Estimated by a model fitted to DFT

ML-HSE06 run on monoclinic HfO2 (P21/c), complex of a Ba_Hf substitution and a chromium atom at an interstitial site finished: binding energy (positive if they attract) (between neutral defects) = 4.92 eV